Surrogate-model predictions

[ML-estimated r2SCAN+rVV10] anti-ThCr2Si2-type Gd2BiO2 (001) deposited on tetragonal W2B (001): work of separation per unit area = 3.8 J m⁻²
[ML-estimated r2SCAN+rVV10] CrB-type NiB (111) deposited on face-centered cubic Rh (100): work of separation per unit area = 5 J m⁻²
[ML-estimated r2SCAN+rVV10] Fm-3m La(111) on I4/mmm WSi2(001): work of separation per unit area = 3.5 J m⁻²
[ML-estimated r2SCAN+rVV10] CuPd (110) on top of SnO2-terminated BaSnO3 (001) (cubic perovskite structure) (remark: this method failed a lab check: a work of adhesion's change between two substrates): interface separation energy = 1.8 J m⁻²